Neither calculated nor measured, every value below is a machine-learned model's estimate of what the named method would find. Some random noise has been added.

For the defect-pair binding energy (all species neutral, positive for attraction) for a defect pair in θ-Al2O3 with an interstitial Ag atom next to the O interstitial, the ML-HSE06 value is 2.55 eV.
This section concerns Ir(001) bonded to NaF(001) (rock salt structure) with 8.5e14 O atoms per square centimetre in between (remark: not checked against measurements), whose interfacial work of separation (both surfaces relaxed, impurity retained by the one that binds it more strongly) in ML-r2SCAN is about 0.10 J/m².
In the case of IrSn2 on Si(110) with the Sb-on-Si substitution at the interface (remark: an idealized interface), the segregation energy per atom (most stable interface position minus a position inside the semiconductor) from ML-r2SCAN is -0.33 eV.
The short answer is that the ML-r2SCAN+rVV10 work of separation (relaxed separated slabs minus the joined interface, per unit area, with the impurity on its preferred side) for an overlayer of Sn(100) on Pd2Si(11-21) (Fe2P structure) with B at a coverage of 0.67 ML at the buried interface (remark: this method has passed no lab check, and failed one on pairs that react) is 1.42 J/m².
Question: For interstitial Ti sitting between the ErAs film and the Ge(110) surface (remark: an idealized interface), what is the dopant segregation energy in ML-r2SCAN? Answer: -2.21 eV.
Turning to a single Ni interstitial at the boundary between Si(111) and a film of Ta5Si3 (remark: an idealized interface), the ML-r2SCAN interfacial segregation energy (energy at the preferred interface site, taking the semiconductor interior as zero) amounts to -1.1 eV.
The entry for the Ta_i defect at the boundary between Si(001) and a film of amorphous ErLaO3 (remark: an idealized interface; a learned potential made the glass) records the ML-r2SCAN dopant segregation energy (positive if the dopant prefers the semiconductor interior to every interface site) as -3.18 eV.
Estimated complex binding energy (sum of the two neutral formation energies minus that of the neutral pair) for a pair of adjacent defects in α-quartz SiO2 comprising the N interstitial and one vanadium atom in an interstitial position (ML-HSE06): 6.1 eV.
Question: For substitutional In on the Ge site and Mg occupying one Ge site on neighbouring sites in germanium (remark: all defects neutral), what is the defect-defect binding energy in ML-HSE06? Answer: 0.5 eV.
For reference, the ML-r2SCAN dopant segregation energy (positive if the dopant prefers the semiconductor interior to every interface site) for the Al interstitial in the interfacial region of YPb2 (relaxed from COD 1523371)/Si(111) (remark: an idealized interface) is about -2.0 eV.
For Ta on the Ge sublattice directly beside a single Se atom replacing Si in SiGe, ordered as zinc blende (the real alloy is random), we find the ML-HSE06 neutral-state binding energy to be about 1.67 eV.
